# Output of a DFT surrogate for known or invented materials

ML-r²SCAN with hybrid band edges run on WSe2 monolayer channel with a Hf0.9B0.1O1.67N0.19 dielectric (remark: a learned potential made the glass; this method failed a lab check) finished: electron barrier = 1.46 eV
an ML model of a learned potential run on La0.21Ga0.09Se0.25S0.45 glass finished: density = 4.61 g/cm³